Machine-learning estimates, not calculations

orthorhombic HfO2 (Pca2_1), Na–Si complex (Na_i–Si_O) | estimated DFT-HSE06 (remark: shallow levels aren't counted) | trap level Et − Ev (+3/+1): 2.76 eV